However they are worded, all statements below give machine-learned estimates of the named method's results, not calculations or measurements. Some random noise has been added.

The surrogate HSE functional places the complex binding energy for neutral defects (energy released on pairing) for the Ca_Ge–H_i center in α-germanium at about 1.9 eV.
Next is Zn in an interstitial position complexed with B in an interstitial position in zinc-blende Si<sub>0.5</sub>Ge<sub>0.5</sub> (F-43m, no. 216, an ordered alloy), where surrogate HSE puts the complex binding energy (positive if bound) for neutral pair from neutral constituents at 1.7 eV.
Question: For a complex of one vacancy and one Sb on adjoining lattice sites in diamond-cubic Ge (Fd-3m) with Pd at an interstitial site attached, what is the trap binding energy (last interstitial only, all species neutral, positive if trapped) in surrogate HSE? Answer: about 2.3 eV.
At the surrogate HSE level, the binding energy (positive if they attract) (between neutral defects) for the boron-zirconium pair (B$_{i}$–Zr$_{i}$) in α-germanium is 1.8 eV.
For a vacancy with two Bi and two Al on neighbouring lattice sites in diamond cubic elemental silicon (#227) (remark: all defects neutral), surrogate HSE gives the total cluster binding energy as 6.31 eV.
System: the defect in diamond cubic elemental silicon made by adding an extra Zr atom between lattice sites to the As2V cluster; functional: surrogate HSE; trap binding energy (last interstitial only, all species neutral, positive if trapped): 2.5 eV.
For an interstitial Pd atom added to a complex of one vacancy and four P on adjoining lattice sites in diamond-cubic Ge (Fd-3m), the interstitial detachment energy (cost of moving the added interstitial far from the cluster, all species neutral) at the surrogate HSE level of theory is 3.22 eV.
For the boron-nickel pair (B_i–Ni_i) in zinc-blende Si0.5Ge0.5 (ordered mixed crystal), we find the surrogate HSE binding energy (positive if they attract) (between neutral defects) to be 1.4 eV.
The table lists the surrogate HSE interstitial detachment energy (cost of moving the added interstitial far from the cluster, all species neutral) for the dopant-decorated vacancy P4V in α-Ge with one Na atom in an interstitial position attached as 2.83 eV.
Estimated complex binding energy (neutral defects, positive if bound) for Ca_{Ge}–Pd_{Si} in zinc-blende Si0.5Ge0.5 (modeled as an ordered alloy) (surrogate HSE): 1.9 eV.
